Machine-learning estimates, not calculations

Compound & Space group & Case & Theory & Remark & +1/0 transition level relative to the CBM (downward) [eV] \\
\hline
rhombohedral LaAlO3 & R-3c & 1NN complex of one Zr atom in place of a host La atom with a single Ba atom replacing La & surrogate HSE06 & shallow levels aren't counted & 4.98 \\